## Nb2Mo2AlC3 (P63/mmc, #194), (21-30)-oriented surface
ML-r2SCAN results
surface formation energy: 2.22 J m⁻²

## Fe3Al2Si4(010) [Cmcm] deposited on Cu2GeSe3(010) [Cc]
ML-r2SCAN+rVV10 results
remark: this method failed a lab check
work per unit area to separate the interface into two free surfaces: 2.08 J m⁻²

## amorphous Hf60Al40 oxynitride with 5% N
ML-r2SCAN results
remark: a learned potential made the glass
static dielectric constant: 15.6

## iron in copper at 400 K
ML-r2SCAN results
GB segregation free energy: -0.16 eV

## InNb2O6 (P42/mnm, #136)
ML-PBEsol results
modulus of rigidity (G): 81 GPa

## CsTi9C6O6 (C2/m, #12), (130)-oriented surface
ML-r2SCAN results
surface formation energy: 0.81 J m⁻²

## crystalline MoOs on amorphous HfO2
ML-r2SCAN results
remark: a learned potential made the glass; this method failed a lab check
gate electrode EWF: 4.27 eV

## Sc4InSiN2 (P-6m2, #187)
ML-r2SCAN results
ħω_p: 3.90 eV

## TaRuPtCu (F-43m, #216)
ML-r2SCAN results
ħω_p: 2.47 eV

## As(0001) [R-3m] deposited on NbN(100) [Fm-3m]
ML-r2SCAN+rVV10 results
remark: this method failed a lab check
work per unit area to separate the interface into two free surfaces: 0.96 J m⁻²

## amorphous Zr31Te47Se22
ML-r2SCAN with HSE06's shift results
remark: a learned potential made the glass; this method failed a lab check
predicted Tauc band gap: 1.26 eV

## Be2Hf3S8 (C2/m)
ML-r2SCAN results
remark: without LO-TO splitting
highest optical phonon frequency at Γ: 526 cm⁻¹

## Ho2ReSiC (Pnma), (101) surface
ML-r2SCAN results
surface formation energy: 1.61 J m⁻²

## MoTa on an a-HfSiO4 substrate
ML-r2SCAN results
remark: a learned potential made the glass; this method failed a lab check
gate electrode EWF: 4.14 eV

## VGe2 on AlP(001)
ML-r2SCAN with HSE06 band edges results
remark: this method failed a lab check
n-type barrier height: 0.70 eV

## Zn2OS (P-4m2, #115), (112)-oriented surface
ML-r2SCAN results
H2O adsorption energy (r2SCAN): -0.92 eV

## β-(InxGa1−x)2O3 (x = 0.125)/β-(AlxGa1−x)2O3 (x = 0.625) interface, coherently strained to (001)-oriented β-Ga2O3
an ML model of a dielectric-dependent hybrid with spin–orbit coupling results
remark: this method failed a lab check
CBM of β-Al1.25Ga0.75O3 relative to β-In0.25Ga1.75O3: 1.25 eV

## V2Te2O9 (P21/c, #14), interstitial H atom (H_i)
ML-r2SCAN with HSE06 band edges results
remark: further charges may be stable
(+/0) donor level above the valence band: 2.05 eV

## RbRaF3 (R-3m, #166), (0001)-oriented surface
ML-r2SCAN results
surface formation energy: 0.20 J m⁻²

## Li2Ge2S3 (R-3m, #166)
ML-HSE06+D3 results
formation energy from the elements: -0.75 eV per atom

## LiNb3W2O14 (R32, #155), (0001)-oriented surface
ML-r2SCAN results
ionization energy: 8.60 eV

## TiOs3B8 (P63/mmc, #194)
ML-r2SCAN results
unscreened plasma frequency ω_p from the r²SCAN functional: 4.83 eV

## RbBr(100) [Fm-3m] deposited on CsPbF3(110) [Pm-3m]
ML-r2SCAN+rVV10 with HSE06 band edges results
VBM of RbBr relative to CsPbF3: -1.53 eV

## BaCa3Zn2Se5S (P21, #4)
ML-HSE06 results
clamped-ion dielectric permittivity ε(∞): 5.37